Properties predicted by machine learning.

CaCu2ZrO4 (P2/c)
functional: ML-r2SCAN meta-GGA
ion-clamped dielectric constant: 4.85